Surrogate-model predictions for known or invented materials (not calculations)

Q: What does ML-hybrid DFT (HSE06) give for the (113) facet of MoRb2O3S (C2/m) (from the bulk band edges)?
A: The ionization potential is 6.4 eV.

Q: What does ML-r2SCAN with HSE06 band edges give for the Ge (110)/VNi2Ga interface (remark: this method failed a lab check)?
A: The n-type barrier height is 0.5 eV.

Task: estimate the ML-DFT (r2SCAN) result for a crystalline HfYC2 electrode on a-HfO2, with 2 interfacial O atoms per nm² (remark: a learned potential made the glass; this method failed a lab check).
Answer: effective work function (EWF) 3.4 eV

Task: estimate the ML-DFT (r2SCAN) result for PaO2F (P3m1).
Answer: average electron effective mass 19 mₑ

Task: estimate the ML-HSE06 + SOC result for In0.5625Ga0.4375As/In0.625Ga0.375As on Al0.875Ga0.125Sb(001) (remark: this method failed a lab check).
Answer: conduction band lineup (In0.625Ga0.375As measured from In0.5625Ga0.4375As) 0.0 eV

Task: estimate the ML-DFT (r2SCAN) result for a Sb3Mo electrode on a-HfO2 (remark: a learned potential made the glass; this method failed a lab check).
Answer: effective work function (EWF) 4.6 eV

Q: What does ML-r2SCAN+rVV10 with HSE06 band edges give for H_i in Bi4Zn3Ca3 (I-43d) (remark: further charges may be stable)?
A: The ε(+/0) − E_v is 0.2 eV.

Q: What does ML-r2SCAN+rVV10 give for Rh (111) bonded to ZrC (110) (remark: this method failed a lab check)?
A: The interface separation energy is 4.9 J/m².